| formula | functional | remark | Schottky barrier Φn [eV] |
|---|---|---|---|
| P-62m Pd2Si(11-21) on Cc Cu2SiS3(010) | ML-r2SCAN+rVV10 with HSE06 band edges | this method failed a lab check | 1.63 |
| tetragonal Nb21S8 (100) contact to cubic NaF (100) | ML-r2SCAN+rVV10 with HSE06 band edges | this method failed a lab check | 2.07 |